Surrogate-model predictions for known or invented materials (not first-principles results):

At the ML-r2SCAN, from the Fermi surface level, CeSi2TeMo6S8 (space group R-3) shows a ⟨ωp⟩ of 1.0 eV. According to ML-r²SCAN, Ca2As2P (space group P3m1) has an ωp of 3.2 eV. According to ML-r2SCAN+rVV10, CoNi4Pt3 (space group C2/m) has an ωp of 5.7 eV. At the ML-r²SCAN level, YPt7Sn2P2 (space group I4/mmm) shows an ωp of 4.0 eV.